Predictions of a model fitted to DFT for real and hypothetical materials.

| Compound | Symmetry | Functional | Vibrational free energy (200 K) [meV/atom] |
|---|---|---|---|
| Ca₇HgPb₈S₁₆ | F222 | ML-r2SCAN meta-GGA | -2.6 |